Surrogate-model predictions

ML-estimated HSE06 run on monoclinic HfO2, vacancy of Hf next to interstitial Na (remark: shallow levels aren't counted) finished: position of the +2/+1 level above the VBM = 0.31 eV
surrogate r2SCAN run on ZrO2 in P42/nmc, migration of interstitial B, tetragonal, charge -1 finished: migration barrier = 1.46 eV
surrogate HSE06 run on SiC in P63mc, Ta on interstitial sites in charge state +3, 4H finished: migration energy = 2.05 eV
surrogate HSE06 run on wurtzite GaN in P63mc, complex of the C interstitial and Fe substituting for Ga at nearest-neighbour separation finished: pair binding energy for a Fermi level at the valence band's top = 0.35 eV